Formula & Space group & System & Theory & Remark & Result \\
\hline
In7GeCAs7S32 & P1, #1 & (-111)-oriented surface & ML-r²SCAN & - & surface energy σ 0.28 J/m2 \\
amorphous As18Si5Se69Te8 & - & - & an ML model of a learned potential & - & mass per unit volume 4.18 g cm⁻³ \\
Cu on AlSb(110) & - & - & ML-r²SCAN & - & interfacial energy 0.90 J/m2 \\
YSc(PO4)2 & I-4m2 & - & ML-r²SCAN & without LO-TO splitting & highest-frequency Γ mode without LO–TO splitting 1094 cm-1 \\
Ba2SrTeO6 & R-3 & K on Ba's site, in the growth that favours it most & ML-r2SCAN with HSE06 band edges & further charges may be stable & defect formation energy E^f for a mid-gap Fermi level -0.69 eV \\
SrZrxTi1−xO3 (x = 0.5)/BaHfxSn1−xO3 (x = 0.5) (substrate: KTa0.5Sb0.5O3(001)) & - & - & an ML model of a dielectric-dependent hybrid + spin-orbit coupling & this method failed a lab check & hole barrier from SrZr0.5Ti0.5O3 into BaHf0.5Sn0.5O3 0.37 eV \\
4H-SiC(0001) contacted by Mo3Ge & - & - & ML-r2SCAN with HSE06 band edges & this method failed a lab check & n-SBH 1.12 eV \\
PdB2O4 & I-42d, #122 & - & ML-HSE & - & high-frequency dielectric constant 3.76 \\
SeS2 & R-3m, #166 & - & ML-r2SCAN+D4 & - & compression modulus 28.0 GPa \\
BaNi5Sb & P4/mmm & - & ML-r²SCAN & - & Drude plasma frequency 2.93 eV \\
RbTa8C4Se8 & P-3m1 & - & ML-r²SCAN & - & G-modulus 25.8 GPa \\
SrSc3Ag2 & P6/mmm, #191 & - & ML-r²SCAN & - & Drude plasma frequency 2.49 eV \\